A fitted model's guesses for possibly hypothetical materials:

Calculations on Ga₂La₃O₅F₆ (Pmma) with ML-r²SCAN, quasi-harmonic to first order yield a r²SCAN orientation-averaged coefficient of linear thermal expansion at 300 K of 11.8 ppm/K.

Calculations on MnLa₂BaO₅ (Pca2₁) with ML-r²SCAN+U (remark: without LO-TO splitting) yield a maximum zone-center phonon frequency (no LO-TO splitting) of 579 cm-1.

Calculations on a-FeWZrB (atomic ratio Fe:W:Zr:B = 64:14:7:15) with ML-r2SCAN (remark: a learned potential made the glass; the modulus is about 15% above a fully relaxed glass's) yield a Young's modulus of elasticity of 161 GPa.

Calculations on AgGa₁₀CsSe₈S₈ (P4̄2m) with ML-HSE06 yield a high-frequency relative permittivity of 5.51.

Calculations on cubic LaRh₂(110)/hexagonal PdTe(101̄0) with ML-r²SCAN+rVV10 (remark: this method failed a lab check) yield a work of separation of 2.54 J/m².

Calculations on Pb₂MgS₂Br₂ (R3m) (temperature: 300) with ML-r²SCAN+rVV10 yield an average lattice thermal conductivity κ_L at 300 K without isotope scattering (Boltzmann transport equation, r2SCAN) of 1.26 W m⁻¹ K⁻¹.

With ML-r2SCAN, we obtain for the (112̄0) Ta₃₀Ge₅NBi₁₈ surface (R3̄m) an electron work function of 4.18 eV.

Calculations on the (101̄4) YNaSe₂ surface (R3̄m) with ML-r²SCAN+rVV10 yield a VBM depth below vacuum of 5.27 eV.